Approximate values from a learned model (not calculations)

Calculations on a-Si0.65La0.35O1.07N0.5 with an ML model of a learned potential yield a density of 4.22 g/cm³.
With an ML model of a learned potential, we obtain for amorphous Si35Al27La24Y14 oxynitride with 26% N a density of 4.24 g/cm³.
With an ML model of a learned potential, we obtain for a-Al0.61Mg0.39O1.14N0.11 a density of 2.87 g/cm³.
With an ML model of a learned potential, we obtain for a-Al2O3-SiO2-TiO2 (molar ratio 22:40.2:37.8) a density of 2.91 g/cm³.
With an ML model of a learned potential, we obtain for amorphous Ge16As31Se43S10 a density of 3.98 g/cm³.
With an ML model of a learned potential, we obtain for a-Ga47S34Se19 a density of 3.90 g/cm³.
Calculations on a-SiO2-Sc2O3 (molar ratio 77.3:22.7) with an ML model of a learned potential yield a density of 2.69 g/cm³.
Calculations on a-La2O3-SrO-SiO2 (molar ratio 39.9:46.2:14) with an ML model of a learned potential yield a density of 5.19 g/cm³.
With an ML model of a learned potential, we obtain for a-Si0.79Mg0.18Sc0.03O1.45N0.24 a density of 2.50 g/cm³.
With an ML model of a learned potential, we obtain for a-GeO1.45N0.36 a density of 3.60 g/cm³.
Calculations on amorphous Al59La33Se8 oxide with an ML model of a learned potential yield a density of 4.35 g/cm³.
With an ML model of a learned potential, we obtain for amorphous As95Zr5 oxynitride with 36% N a density of 4.09 g/cm³.
Calculations on a-SiO2-Y2O3-Al2O3-MgO (molar ratio 69.2:20.1:5.7:5) with an ML model of a learned potential yield a density of 3.32 g/cm³.
With an ML model of a learned potential, we obtain for amorphous La2O3/Al2O3-doped SiO2 (3.2 mol% La2O3 and 3.2 mol% Al2O3) a density of 2.44 g/cm³.
Calculations on amorphous Y42Al38Si20 oxide with an ML model of a learned potential yield a density of 3.86 g/cm³.
Calculations on a-SiO2-La2O3-Ta2O5 (molar ratio 69.3:22.9:7.8) with an ML model of a learned potential yield a density of 4.50 g/cm³.
Calculations on a-Te83Ge9Se8 with an ML model of a learned potential yield a density of 5.51 g/cm³.
Calculations on a-SiO2-La2O3-SrO (molar ratio 61.7:23.5:14.8) with an ML model of a learned potential yield a density of 4.32 g/cm³.
With an ML model of a learned potential, we obtain for a-SiO2-Al2O3-Y2O3 (molar ratio 78:18.9:3) a density of 2.47 g/cm³.
With an ML model of a learned potential, we obtain for amorphous Al54Si46 oxynitride with 29% N a density of 2.79 g/cm³.
With an ML model of a learned potential, we obtain for amorphous Sb75Al25 oxide a density of 4.19 g/cm³.
Calculations on a-Si0.82Ta0.18O1.74N0.24 with an ML model of a learned potential yield a density of 3.25 g/cm³.
Calculations on amorphous Ge89Ta6Ti5 oxide with an ML model of a learned potential yield a density of 3.41 g/cm³.
Calculations on a-Se28Sb27S24As21 with an ML model of a learned potential yield a density of 4.44 g/cm³.
Calculations on a-Se63Si19Th10As8 with an ML model of a learned potential yield a density of 3.82 g/cm³.
Calculations on a-Si0.83Mg0.17O1.47N0.24 with an ML model of a learned potential yield a density of 2.45 g/cm³.
Calculations on a-Se65Ge16Si10Ga9 with an ML model of a learned potential yield a density of 3.89 g/cm³.
With an ML model of a learned potential, we obtain for amorphous Si75Sr25 oxynitride with 17% N a density of 3.01 g/cm³.
With an ML model of a learned potential, we obtain for amorphous As35Se65 a density of 4.23 g/cm³.
With an ML model of a learned potential, we obtain for amorphous As22S78 a density of 2.50 g/cm³.
Calculations on a-Te72As21Al7 with an ML model of a learned potential yield a density of 5.44 g/cm³.
With an ML model of a learned potential, we obtain for amorphous Sb36Si19As10Te35 a density of 5.27 g/cm³.